Estimates, from a fitted model

# ML-estimated elastic constant C33 [gigapascals]; ML-estimated Debye θ [K]; ML-estimated heat of formation [eV per atom]
Zn0.05Ni0.95F2, 205, 464, -2.28
Mg0.0504Sr0.0126Zr0.063Al0.874N, 325, 822, -1.61
ErIn5Ir, 154, 238, -0.45
Br3RbS, 23.3, 124, -0.96
Mn3.25Sn0.75, 166, 323, -0.05
Al1.65Lu0.35O3, 349, 671, -3.57
KNdO2, 125, 370, -2.93
Co4As2F21, 48.0, 280, -2.14
Ti0.7488Mn0.0832B2, 473, 1089, -0.88
AsTe3Tl3, 29.6, 98.0, -0.22
Bi3Cu3NbO10, 147, 310, -1.45
Ga2LaSi2 (space group I4/mmm), 131, 328, -0.50
KNaO13P6S7, 35.4, 292, -1.72
Ge2HoNNi2, 233, 349, -0.69
Be2CO4, 202, 731, -2.44
SSe13Sr6Tm2V2, 75, 217, -1.78
Al0.78Sc0.22N, 281, 801, -1.71
CaF0.8H1.2, 102, 538, -2.09
CaNa4S4Sr2Te, 69, 304, -1.77